# Approximate values from a learned model for materials that may not exist (not first-principles results)

When AcGe2 (space group I4/mmm) is calculated with ML-r2SCAN, quasi-harmonic to first order, the mean linear thermal expansion coefficient at room temperature from r2SCAN is 17 10⁻⁶/K.